These calculated values have been blurred a little, so none is exact.

Next is a Σ5(310) grain boundary in Ir with substitutional Cl at the loose site, where approximate r²SCAN (Ansatz, on a learned potential's structure, mesh ang: 24) puts the segregation energy per defect at about -2.4 eV.
Approximate DFT-r2SCAN | the Ru (10-11) GB with O at both interstitial site 2 and the small-volume substitutional site | segregation energy per defect | about -1.77 eV
For reference, the approximate LDA (Quantum ESPRESSO, on a learned potential's structure, mesh ang: 32) segregation energy per defect for a (10-13) grain boundary in ruthenium with sulfur replacing the host atom at the compressed site is -1.03 eV.
With approximate DFT-r2SCAN, the segregation energy per defect for Ru (10-13) GB structure 2 with C_i at site 1 is about -0.85 eV.
The segregation energy per defect for Σ9(221) Cu with S_Cu at the tight GB site, according to approximate LDA (Quantum ESPRESSO, on a learned potential's structure), is about -0.28 eV.
For a system consisting of the O-segregated Σ11(113) GB of Cu (4× cell, interstitial position 1), the approximate DFT-r2SCAN segregation energy per defect is -0.8 eV.
For the P-doped Σ5(210) GB of Rh with the dopant at interstitial site 1 and the large-volume Rh site vacant, the approximate DFT-r2SCAN segregation energy per defect is about -1.53 eV.
The segregation energy per defect that approximate LDA (Quantum ESPRESSO, on a learned potential's structure, mesh ang: 32) assigns to a (10-13) grain boundary in ruthenium with sulfur replacing the host atom at the compressed site is about -1.01 eV.
Here the segregation energy per defect for a (11-22) grain boundary in Ru with S in hole 2 and its roomy atom taken out is given by approximate DFT-r2SCAN as about -1.89 eV.
Evaluating the segregation energy per defect for a Σ = 9 (221) grain boundary in Mo with solute S in interstitial void 2 with approximate DFT-r2SCAN gives -2.56 eV.
Next is a (10-13) grain boundary in ruthenium containing a monovacancy at its compressed site, where approximate r²SCAN (Ansatz, relaxing) puts the segregation energy per defect at about -0.9 eV.
In approximate DFT-r2SCAN, the segregation energy per defect associated with a Σ19(116) grain boundary in copper with carbon interstitials at sites 1 and 3 and a third carbon atom replacing the host atom at the spacious site is about -1.04 eV.
With exchange and correlation described by approximate DFT-r2SCAN, the segregation energy per defect for a Σ13(320) grain boundary in Mo, second form, with C in hole 1 and C in hole 2 and H in hole 3 is about -1.71 eV.
Approximate HSE06 (Ansatz, on a learned potential's structure, coarse mesh) puts the segregation energy per defect for a (11-22) ruthenium grain boundary decorated with carbon in interstice 1 and oxygen in interstice 3 at -0.94 eV.
Here the segregation energy per defect for a (10-11) GB in Ru with S inserted in interstice 2 is given by approximate LDA (VASP, on a learned potential's structure, grain ang: 14, mesh ang: 32, relaxed ang: 10) as -0.1 eV.
Evaluating the segregation energy per defect for the Cu Σ13(510) GB + S_i (site 1) with approximate DFT-r2SCAN gives -0.3 eV.
If approximate DFT-r2SCAN is used for a Σ5(210) grain boundary in Ir with O in hole 2 and F for its roomy atom and B for its tight atom, in a 2-fold cell, the resulting segregation energy per defect is -1.28 eV.
